VAgRbO₄ (Imma, #74) by ML-r2SCAN+U → net moment 0.000 μB/atom
Rh₂NaSe₃ (Immm, #71) by ML-r2SCAN+rVV10 → net moment 0.000 μB/atom
Ba2MgFeN3 (P21/m) by ML-DFT (r2SCAN) → net moment 0.000 μB/atom
Sm42TaTi2Ge14O10 (P21/c) by ML-DFT (r2SCAN) (remark: 4f moments left out) → net moment 0.012 μB/atom